Estimates from a network trained on simulations for materials that may not exist (not simulated directly)

When ZrIr2 on ZnO(10-10) is calculated with ML-r2SCAN, the interfacial energy is -0.5 J/m². We ran ML-HSE06 on a V_S center in As₂TeSeS [I4̄, No. 82] (remark: further charges may be stable) and found that its ε(-/0) − Ev is 1.0 eV. We ran ML-HSE06 with spin–orbit coupling on AlAs₁₋ₓPₓ (x = 0.8125)/AlₓGa₁₋ₓAs (x = 0.5625) on AlAs(110) (remark: this method failed a lab check) and found that its conduction band offset Ec(Al₀.₅₆₂₅Ga₀.₄₃₇₅As) − Ec(AlAs₀.₁₈₇₅P₀.₈₁₂₅) is 0.5 eV. When Li4Ta3VSe3S9 [P21/m] is calculated with ML-HSE06, on the structure from r2SCAN, the ε∞ (HSE06) is 9. We ran ML-r2SCAN on a ZrRuSi contact to GaP(001) and found that its interfacial energy is 0.6 J/m². We ran ML-r2SCAN+rVV10 on V₄InRhS₁₂ [Pmm2, No. 25] and found that its formation enthalpy is -0.8 eV atom⁻¹. We ran ML-DD-RSH-CAM on O on P's site in AlGeP [P3m1] (remark: further charges may be stable) and found that its ε(0/+) − Ev is 0.4 eV. We ran ML-r2SCAN on Li₉Hf₃Sc₄TlC₂O₂₁ [C2/c, No. 15] and found that its formation enthalpy is -2.8 eV atom⁻¹. When the CdCl₂(0001) (R3̄m)/ZnS(100) (Fm3̄m) interface is calculated with ML-r2SCAN+rVV10 (remark: this method failed a lab check), the separation work is 0.3 J/m². We ran ML-r2SCAN with HSE06 band edges on a HfRu contact to Si(111) (remark: this method failed a lab check) and found that its ΦBn is 0.4 eV. When MnSi(BO₃)₂ [R3̄, No. 148] is calculated with ML-r2SCAN+U, the effective mass (holes) is 7 m0. When Y₃CuAl₃ [C2/m, No. 12] is calculated with ML-r2SCAN, the ωp is 2.4 eV. When K₂Se₂O₇ [C2/c, No. 15] is calculated with ML-r2SCAN, the estimated band gap Eg is 4.1 eV. When CuBe2TiTe4 [P21/c] is calculated with ML-r2SCAN, the average LTC at 300 K excluding isotope scattering, from r2SCAN Boltzmann transport calculations is 5 W/(m·K). When MgRh₂Sb [Fm3̄m, No. 225] is calculated with ML-r2SCAN, the estimated band gap Eg is 0.0 eV. When a (010)-oriented Ca₃CoNbO₇ surface [Aea2, No. 41] is calculated with ML-r2SCAN, the valence band maximum below the vacuum level is 5.4 eV.